# Values estimated by a neural network for materials that may not exist (not first-principles results)

Within ML-DFT-r2SCAN, monoclinic CdGa2Te4 (P2_1) (absolute temperature 300 K) is found to have an isotopically pure κph of 2.68 W/m·K.

Within ML-DFT-r2SCAN, cubic K4Sr(CN2)3 (Im-3m) is found to have a mean κ_lat at 300 K with no phonon–isotope scattering (r2SCAN phonon BTE) of 1.70 W/m·K.

Y2VTe4 (P-6m2) (at 300 K) was studied in ML-DFT-r2SCAN, where its isotopically pure κph equals 2.93 W/m·K.

triclinic K3Na2LiAsP17 (P1) (temperature: 300) was studied in ML-DFT-r2SCAN, where its mean κ_lat at 300 K with no phonon–isotope scattering (r2SCAN phonon BTE) equals 0.302 W/m·K.

triclinic LiGeSO6 (P-1) (absolute temperature 300 K) was studied in ML-r²SCAN+U, where its isotopically pure κph equals 3.16 W/m·K.

trigonal Hf3WN6 (P-31c) (absolute temperature 300 K) was studied in ML-DFT-r2SCAN, where its isotopically pure κph equals 5.3 W/m·K.

Within ML-DFT-r2SCAN, tetragonal LaNaOTe (P4/nmm) is found to have a mean κ_lat at 300 K with no phonon–isotope scattering (r2SCAN phonon BTE) of 3.8 W/m·K.

triclinic Ag2BeSiTeSe3 (P1) was studied in ML-r²SCAN+rVV10, where its mean κ_lat at 300 K with no phonon–isotope scattering (r2SCAN phonon BTE) equals 0.76 W/m·K.